CaBeS2 in I-42d, #122 (at 300 kelvin) was studied in ML-r2SCAN, where its phonon frequency at which cumulative κ_lat reaches 50% of the total equals 78.5 cm⁻¹.